Surrogate-model predictions

GaN, Co at an interstitial site paired with substitutional P on the Ga site (Co_i–P_Ga)
functional: estimated HSE06
binding energy Eb (energy cost of separating the pair) for (P_Ga-Co_i) (q = +4) from P_Ga (q = +2) + Co_i (q = +2): -1.68 eV

ordered Hf0.5Zr0.5O2 (Pc), substitutional Mn on the Zr site paired with substitutional C on the Hf site (MnZr–CHf), alloy with ordered site occupancy
functional: surrogate HSE06
binding energy Eb (energy cost of separating the pair) for (C_Hf-Mn_Zr) (q = -4) from C_Hf (q = -2) + Mn_Zr (q = -2): 0.1 eV

GaAs, As-vacancy-assisted migration of As-site C, 2+ charge state
functional: ML-predicted r2SCAN
migration barrier: 2.3 eV

Ru (P63/mmc), Hf migration by the vacancy mechanism, hcp, on Ru's site, paired with a vacancy of Ru
functional: ML-estimated r2SCAN
migration barrier: 2.53 eV

zircon-type HfSiO4, substitutional S on the O site paired with substitutional Mo on the Si site (SO–MoSi)
functional: ML-HSE06
binding energy Eb (energy cost of separating the pair) for neutral pair from neutral constituents: 0.68 eV

C (Fd-3m), interstitial C next to interstitial Li
functional: ML-estimated HSE06
binding energy Eb (energy cost of separating the pair) for (C_i-Li_i) (q = 0) from C_i (q = -1) + Li_i (q = +1): 4.21 eV

Ge, interstitial Si diffusion, 2- charge state
functional: ML-predicted r2SCAN
migration barrier: 0.74 eV

4H-SiC (P6_3mc), C self-interstitial paired with substitutional Zn on the Si site (C_i–Zn_Si)
functional: ML-predicted HSE06
binding energy Eb (energy cost of separating the pair) for (Zn_Si-C_i) (q = +2) from Zn_Si (q = 0) + C_i (q = +2): 2.63 eV